Task: estimate the ML-DFT-r2SCAN result for Zr5Rh (C2/m).
Answer: shear modulus μ 44 GPa

Q: What does ML-DFT-r2SCAN give for Be2CuBSe3S (Pmn2_1)?
A: The CBM effective mass is 0.5 mₑ.

Task: estimate the ML model of the study of a defect (r2SCAN, against HSE06's band edges) result for N_{i} in antifluorite Mg2Si (remark: further charges may be stable).
Answer: defect formation energy at mid-gap under the most favorable growth conditions 2.4 eV

Task: estimate the ML-DFT-PBEsol result for Sc3MnAl3Sn2 (P-62m).
Answer: room-temperature resistivity 80 uOhm cm

Q: What does ML-r2SCAN+rVV10 give for the (010) surface of Cr2S3 (Pnn2)?
A: The ionization potential (IP) is 5.8 eV.

Task: estimate the ML-r2SCAN with HSE06 band edges result for Li_{Mg} in KMgF3 (Pm-3m) (in the growth that favours it most) (remark: further charges may be stable).
Answer: E_form (EF at midgap) -1.7 eV

Task: estimate the ML-DFT-r2SCAN result for crystalline Hf3AlC4 on amorphous ZrO2 (remark: a learned potential made the glass).
Answer: work per unit area to separate the interface without relaxation 3.8 J/m²

Task: estimate the ML-DFT-r2SCAN result for Ag in dilute solid solution in Zr (P6_3/mmc).
Answer: enthalpy of solution from the pure element 0.3 eV

Task: estimate the ML-DFT-r2SCAN result for SiO2/HfO2 (amorphous, oxide dipole layer with Ti/Ga = 75/25) (remark: a learned potential made the glass; this method failed a lab check; the HfO2 is largely crystalline).
Answer: threshold voltage shift ΔVth -0.01 V

Q: What does ML-DFT-r2SCAN give for LiCaCl3(0001) surface (R-3)?
A: The ionization potential (IP) is 8.4 eV.

Q: What does ML-r2SCAN with HSE06 band edges give for In_{Si} in Si (Fd-3m) (in the growth that favours it most) (remark: further charges may be stable)?
A: The E_form (EF at midgap) is 1.4 eV.

Task: estimate the ML-DFT-r2SCAN result for SiO2/HfO2 (amorphous, oxide dipole layer with Zr/La = 75/25) (remark: a learned potential made the glass; this method failed a lab check; the HfO2 is largely crystalline).
Answer: threshold voltage shift ΔVth -0.26 V

Q: What does ML-r2SCANh give for LiBe6B3As2O12 (P4mm)?
A: The optical permittivity ε_opt is 3.2.

Q: What does ML-r2SCAN with HSE06 band edges give for a Cr2AlC/AlN(0001) Schottky contact (remark: this method failed a lab check)?
A: The electron Schottky barrier is 2.6 eV.

Task: estimate the ML-r2SCAN+rVV10 result for the NiO(100)/BaZrO3(100) interface (remark: this method failed a lab check).
Answer: work of separation 2.3 J/m²

Q: What does ML-HSE06 + SOC give for the InAsP (37.5% P)–In0.1875Al0.3125Ga0.5As heterointerface, pseudomorphic on GaAs(001) (remark: this method failed a lab check)?
A: The conduction-band edge of In0.1875Al0.3125Ga0.5As above that of InAs0.625P0.375 is 0.6 eV.